Machine-learning estimates, not calculations

Calculations on Mg on Zr's site next to Y on Zr's site in monoclinic ZrO2 (P21/c) with surrogate HSE06 (remark: shallow levels aren't counted) yield a ε(0/-1) referenced to the valence band edge of 0.99 eV.

Calculations on C at a site normally held by N adjacent to Hf occupying one Ga site in hexagonal GaN with ML-predicted HSE06 (remark: shallow levels aren't counted) yield a +1/0 level, VBM-referenced of 0.32 eV.

Calculations on the Fe-on-Sn substitution paired with N substituting for O at nearest-neighbour distance in cassiterite (SnO2) with ML-estimated HSE06 (remark: shallow levels aren't counted) yield an energy of the +4/+3 transition above the valence band top of 0.66 eV.

Calculations on B on C's site next to interstitial Mn in C (Fd-3m) with ML-predicted HSE06 (remark: shallow levels aren't counted) yield a transition level above valence band (0/-1) of 5.12 eV.

With estimated HSE06, we obtain for manganese on the magnesium site paired with selenium at an oxygen site in MgO (Fm-3m) (remark: shallow levels aren't counted) an energy of the +2/+1 transition above the valence band top of 1.55 eV.

With estimated HSE06, we obtain for a nearest-neighbor pair of a Fe_i interstitial and a Fe_C substitution in 4H-SiC (remark: shallow levels aren't counted) a ε(0/-1) − E_V of 2.61 eV.

With ML-estimated HSE06, we obtain for substitutional S on the Ge sublattice paired with a Zr atom occupying a Ge site in diamond-cubic Ge (Fd-3m) (remark: shallow levels aren't counted) a transition level for +1/0 relative to the VBM of 0.29 eV.

With surrogate HSE06, we obtain for an extra Co atom between lattice sites with the C_i defect as its nearest neighbour in fluorite CaF2 (remark: shallow levels aren't counted) a thermodynamic charge transition level (+3/+2) from the valence band of 3.43 eV.

Calculations on a complex of a niobium atom occupying a hafnium site and tungsten substituting for hafnium in baddeleyite-type HfO2 with ML-HSE06 (remark: shallow levels aren't counted) yield a transition level for +1/0 relative to the VBM of 3.75 eV.

Calculations on B substituting for Ge next to Pd replacing a Ge atom in zinc-blende SiGe (F-43m) (an ordered alloy) with estimated HSE06 (remark: shallow levels aren't counted) yield a transition level above valence band (-1/-2) of 0.84 eV.

With estimated HSE06, we obtain for a nearest-neighbor pair of a Ti_Ga substitution and substitutional In on the Ga sublattice in zinc-blende GaAs (F-43m) (remark: shallow levels aren't counted) a transition level above valence band (+1/0) of 0.68 eV.

With ML-predicted HSE06, we obtain for substitutional boron on the aluminum sublattice paired with lithium in place of one aluminum atom in α-Al2O3 (R-3c) (remark: shallow levels aren't counted) a transition level above valence band (-1/-2) of 2.01 eV.

Calculations on the 1NN complex of the As-on-Zn substitution with an empty O lattice site in wurtzite ZnO (P63mc) with estimated HSE06 (remark: shallow levels aren't counted) yield a ε(+2/+1) referenced to the valence band edge of 1.5 eV.

Calculations on titanium replacing a copper atom beside substitutional scandium on the copper sublattice in cuprite (Cu2O) with surrogate HSE06 (remark: shallow levels aren't counted) yield a transition level above valence band (+2/+1) of 1 eV.

With surrogate HSE06, we obtain for a complex of substitutional Si on the Ge site and substitutional Be on the Ge site at nearest-neighbour separation in rutile GeO2 (remark: shallow levels aren't counted) a position of the +1/0 level above the VBM of 0.31 eV.

Calculations on the Ag-on-Si substitution paired with the Mg_Si substitutional defect at nearest-neighbour distance in low quartz (SiO2) with ML-estimated HSE06 (remark: shallow levels aren't counted) yield a E(-1/-2) − E_VBM of 3.63 eV.